Surrogate-model predictions

HfH₂ (101) with a VN (100) overlayer was studied in ML-r2SCAN+rVV10, where its work of separation equals 2.54 J/m².

TiRu (100) with a NbRu (111) overlayer was studied in ML-r2SCAN+rVV10, where its work of separation equals 4.84 J/m².

Within ML-r2SCAN+rVV10, ZrSiSe (001) with a β-Co (100) overlayer is found to have a work of separation of 1.83 J/m².

Within ML-r2SCAN+rVV10, TmIn₃ (100) with a Tb (0001) overlayer is found to have a work of separation of 2.53 J/m².

Within ML-r2SCAN+rVV10, Au (111) in contact with Y-terminated YB₂ (112̄1) (remark: this method has passed no lab check, and failed one on pairs that react) is found to have a work of separation of 2.63 J/m².

Within ML-r2SCAN+rVV10, Fm-3m GdSb(100) on Cmcm Nb2B3(111) is found to have a work of separation of 2.18 J/m².

Within ML-r2SCAN+rVV10, GdTaO₄ (001) with a Cs₂PtC₂ (101̄0) overlayer is found to have a work of separation of 0.49 J/m².

Within ML-r2SCAN+rVV10, I4/mmm Mn2Au(001) on Fd-3m Lu2Ti2O7(100) (remark: this method failed a lab check: work of separation) is found to have a work of separation of 1.41 J/m².

Co₂MnAl (100) with a ZrH₂ (101) overlayer was studied in ML-r2SCAN+rVV10, where its work of separation equals 3.1 J/m².

SrIn₂O₄ (001) with a SrTiO₃ (110) overlayer was studied in ML-r2SCAN+rVV10, where its work of separation equals 1.58 J/m².

ErNiSb (110) with an YBO₃ (100) overlayer was studied in ML-r2SCAN+rVV10, where its work of separation equals 1.74 J/m².

ZrW₂ (100) with a ZrRu (100) overlayer was studied in ML-r2SCAN+rVV10, where its work of separation equals 5.22 J/m².

CoGe (110) with a Ti₂N (110) overlayer was studied in ML-r2SCAN+rVV10, where its work of separation equals 4.17 J/m².

Fm-3m Ag(100) on I4/mcm RbN3(001) was studied in ML-r2SCAN+rVV10 (remark: this method failed a lab check: work of separation), where its work of separation equals 0.41 J/m².

Within ML-r2SCAN+rVV10, PbI₂ (0001) with a TmN (100) overlayer is found to have a work of separation of 0.33 J/m².

Cu (001) in contact with InTaO₄ (1̄11) was studied in ML-r2SCAN+rVV10 (remark: this method failed a lab check: a work of adhesion's change between two substrates), where its work of separation equals 1.24 J/m².

BaWO₄ (101) with a ScB₂ (112̄0) overlayer was studied in ML-r2SCAN+rVV10 (remark: this method failed a lab check: work of separation), where its work of separation equals 1.05 J/m².

Within ML-r2SCAN+rVV10, Ba(110) on Y2SiO5(001) (X2 oxyorthosilicate structure) (remark: this method failed a lab check: a work of adhesion's change between two substrates) is found to have a work of separation of 1.03 J/m².

Within ML-r2SCAN+rVV10, Fd-3m LaMg2(100) on I41/amd Mo2N(001) is found to have a work of separation of 2.68 J/m².

Within ML-r2SCAN+rVV10, NbGa₃ (001) with an α-W (100) overlayer is found to have a work of separation of 4.7 J/m².

DyCl₃ (001) with a Pb₂ZrTiO₆ (110) [perovskite (100)] overlayer was studied in ML-r2SCAN+rVV10, where its work of separation equals 0.29 J/m².

ThSe₂ (100) with a ScPt₃ (100) overlayer was studied in ML-r2SCAN+rVV10 (remark: this method failed a lab check: work of separation), where its work of separation equals 1.67 J/m².

Within ML-r2SCAN+rVV10, Fd-3m YIr2(100) on Pnma Ba3GeO(010) (remark: this method failed a lab check: work of separation) is found to have a work of separation of 1.56 J/m².

MnO₂ (100) with a cubic SrZrO₃ (100) overlayer was studied in ML-r2SCAN+rVV10, where its work of separation equals 1.39 J/m².